# Surrogate-model predictions (not simulated directly)

ML-r²SCAN+rVV10 gives GdCl3 (10-2) (P21/m, no. 11) a surface formation energy of 0.22 J/m².
ML-r²SCAN+rVV10 predicts that Mg2HgTe3 (010) (Cc, no. 9) has a surface formation energy of 0.39 J/m².
ML-r²SCAN+rVV10 predicts that SrCaSeS (11-20) (P3m1, no. 156) has a surface formation energy of 0.79 J/m².
ML-DFT-r2SCAN gives Hf8YbO6 (10-10) (P321, no. 150) a surface formation energy of 1.70 J/m².
ML-DFT-r2SCAN gives Mg4Pt6Co4Sc5Sb (101) (I-4, no. 82) a surface formation energy of 1.51 J/m².
ML-DFT-r2SCAN predicts that Mn2AcO6 (10-11) (P-31m, no. 162) has a surface formation energy of 0.79 J/m².
ML-DFT-r2SCAN predicts that LiF (10-10) (P63mc, no. 186) has a surface formation energy of 0.54 J/m².
ML-r²SCAN+rVV10 predicts that ScAgTe2 (102) (I-42d, no. 122) has a surface formation energy of 0.43 J/m².